Properties predicted by machine learning

Formula	Space group	Case	Theory	Remark	Result
Al₂ZnSiN₄	I4̄2m	Ti_Al	ML-HSE	further charges may be stable	transition level below conduction band (+1/0) 1.27 eV
C₁₃H₁₀INO₂	P1̄	-	ML-r2SCAN+rVV10	-	predicted least direct gap 2.62 eV